# ML estimates for real and hypothetical materials (not first-principles results)

With ML-r2SCAN meta-GGA, we obtain for amorphous SiO2/HfO2 with an oxide layer of 75% Dy and 25% W (remark: a learned potential made the glass; this method failed a lab check; the HfO2 is largely crystalline) a threshold voltage shift of -0.265 V.
With ML-r2SCAN meta-GGA, we obtain for amorphous SiO2/HfO2 with a mixed-oxide dipole layer (75% Sc, 25% Sn) (remark: a learned potential made the glass; this method failed a lab check; the HfO2 is largely crystalline) a threshold voltage shift of -0.148 V.
With ML-r2SCAN meta-GGA, we obtain for amorphous SiO2/HfO2 with an oxide layer of 75% Zr and 25% P (remark: a learned potential made the glass; this method failed a lab check; the HfO2 is largely crystalline) a threshold voltage shift of -0.179 V.
With ML-r2SCAN meta-GGA, we obtain for amorphous SiO2/HfO2 with an oxide layer of 75% Ga and 25% Y (remark: a learned potential made the glass; this method failed a lab check; the HfO2 is largely crystalline) a threshold voltage shift of -0.034 V.
With ML-r2SCAN meta-GGA, we obtain for amorphous SiO2/HfO2 with a mixed-oxide dipole layer (50% Al, 50% Ge) (remark: a learned potential made the glass; this method failed a lab check; the HfO2 is largely crystalline) a threshold voltage shift of 0.121 V.
With ML-r2SCAN meta-GGA, we obtain for amorphous SiO2/HfO2 with a mixed-oxide dipole layer (75% Sm, 25% Ti) (remark: a learned potential made the glass; this method failed a lab check; the HfO2 is largely crystalline) a threshold voltage shift of -0.363 V.
Calculations on ScO_x-inserted amorphous SiO2/HfO2 at a cation dose of 10.9×10¹⁴ cm⁻² with ML-r2SCAN meta-GGA (remark: a learned potential made the glass; this method failed a lab check; the HfO2 is largely crystalline) yield a threshold voltage shift of -0.118 V.
With ML-r2SCAN meta-GGA, we obtain for amorphous SiO2/HfO2 with an oxide layer of 50% Nb and 50% Tb (remark: a learned potential made the glass; this method failed a lab check; the HfO2 is largely crystalline) a threshold voltage shift of -0.189 V.
Calculations on amorphous SiO2/HfO2 with an oxide layer of 75% Nd and 25% Lu with ML-r2SCAN meta-GGA (remark: a learned potential made the glass; this method failed a lab check; the HfO2 is largely crystalline) yield a threshold voltage shift of -0.497 V.
Calculations on amorphous SiO2/HfO2 with an oxide layer of 75% La and 25% Ra with ML-r2SCAN meta-GGA (remark: a learned potential made the glass; this method failed a lab check; the HfO2 is largely crystalline) yield a threshold voltage shift of -0.808 V.
With ML-r2SCAN meta-GGA, we obtain for amorphous SiO2/HfO2 with a mixed-oxide dipole layer (50% Sc, 50% W) (remark: a learned potential made the glass; this method failed a lab check; the HfO2 is largely crystalline) a threshold voltage shift of -0.140 V.
With ML-r2SCAN meta-GGA, we obtain for amorphous SiO2/HfO2 with a mixed-oxide dipole layer (75% V, 25% Y) (remark: a learned potential made the glass; this method failed a lab check; the HfO2 is largely crystalline) a threshold voltage shift of -0.224 V.